Values estimated by a neural network for real and hypothetical materials (not calculations)

formula; space group; case; functional; remark; result
K₄TaPa₃O₁₂; P3̄m1; Na substitutional on K (Na_K), in the growth that favours it most; ML-r2SCAN with HSE06 band edges; further charges may be stable; formation energy with Fermi level in mid gap 0.3 eV
CrOCl; Pmmn; -; ML-r2SCAN+U+rVV10 and HSE06; -; static dielectric constant 7